Au2CeO5 (space group C2/m) / ML-r2SCAN and HSE06 / total (electronic + ionic) dielectric constant: 13.0
Mg2MnAsN (space group I-4) / ML-r2SCAN meta-GGA / total (electronic + ionic) dielectric constant: 18.1
BaCaCd2F8 (space group P21/c) / ML-r2SCAN+U and HSE06 / total (electronic + ionic) dielectric constant: 9.7
FrLuW2O8 (space group P-3m1) / ML-r2SCAN meta-GGA / total (electronic + ionic) dielectric constant: 6.9
GaTi2TaO8 (space group P2/c) / ML-r2SCAN meta-GGA / total (electronic + ionic) dielectric constant: 39.3
Sr2V2WO10 (space group R-3) / ML-r2SCAN meta-GGA / total (electronic + ionic) dielectric constant: 15.4
Li11HfSb5 (space group P-4n2) / ML-r2SCAN meta-GGA / total (electronic + ionic) dielectric constant: 14.2
Bi2CoZrO6 (space group P21/c) / ML-r2SCAN+U, with HSE06's ε∞ / total (electronic + ionic) dielectric constant: 75
Ba7YF17 (space group F-43m) / ML-r2SCAN and HSE06 / total (electronic + ionic) dielectric constant: 8.0
Na3LiWO5 (space group P-1) / ML-r2SCAN meta-GGA / total (electronic + ionic) dielectric constant: 11.3
Ba5Sr5B6Br2O18 (space group P21/m) / ML-r2SCAN meta-GGA / total (electronic + ionic) dielectric constant: 11.7
Hf2SnGeO8 (space group I-42m) / ML-r2SCAN meta-GGA / total (electronic + ionic) dielectric constant: 19.8
Mg2NbN3 (space group C2/c) / ML-r2SCAN meta-GGA / total (electronic + ionic) dielectric constant: 19.8
SrCrF5 (space group P212121) / ML-r2SCAN, with HSE06's ε∞ / total (electronic + ionic) dielectric constant: 7.0
FrI2F (space group P4/mmm) / ML-r2SCAN meta-GGA / total (electronic + ionic) dielectric constant: 10.2
KMoO(PO4)Cl (space group P4/nmm) / ML-r2SCAN+U and HSE06 / total (electronic + ionic) dielectric constant: 7.8
YSeF (yttrium fluoroselenide) (space group P4/nmm) / ML-r2SCAN meta-GGA / total (electronic + ionic) dielectric constant: 16.8
MgZnCdTi3O9 (space group P3) / ML-r2SCAN+U and HSE06 / total (electronic + ionic) dielectric constant: 21.7
Li5MnCr6Re6F49 (space group P-1) / ML-r2SCAN+U and HSE06 / total (electronic + ionic) dielectric constant: 5.41
SrMnTeO6 (space group P312) / ML-r2SCAN+U and HSE06 / total (electronic + ionic) dielectric constant: 10.2
GeSn7O16 (space group P3121) / ML-HSE06 hybrid DFT / total (electronic + ionic) dielectric constant: 8.3
LuAlO3 (LuAP) (space group R3c) / ML-r2SCAN meta-GGA / total (electronic + ionic) dielectric constant: 16.4
Sr3Pr3NdO9 (space group P-1) / ML-r2SCAN0 / total (electronic + ionic) dielectric constant: 19.6
VSiO3 (space group Cmcm) / ML-r2SCAN+U and HSE06 / total (electronic + ionic) dielectric constant: 7.1
YInTeO6 (space group C2) / ML-r2SCAN meta-GGA / total (electronic + ionic) dielectric constant: 12.1
Ba7Ti7Si3Ni3O30 (space group P1) / ML-r2SCAN meta-GGA / total (electronic + ionic) dielectric constant: 20.4
Rb2Ba5Si3O11 (space group C2/m) / ML-r2SCAN meta-GGA / total (electronic + ionic) dielectric constant: 14.6
SrCa4O5 (space group C2/m) / ML-r2SCAN meta-GGA / total (electronic + ionic) dielectric constant: 15.2
SnTeO4F2 (space group P21/c) / ML-r2SCAN and r2SCAN+rVV10 / total (electronic + ionic) dielectric constant: 9.5
InWN3 (space group P21/m) / ML-r2SCAN meta-GGA / total (electronic + ionic) dielectric constant: 17.8
ZnCoF4 (space group C2/c) / ML-r2SCAN+U, with HSE06's ε∞ / total (electronic + ionic) dielectric constant: 7.6
YSc7N8 (space group Cm) / ML-r2SCAN meta-GGA / total (electronic + ionic) dielectric constant: 55.8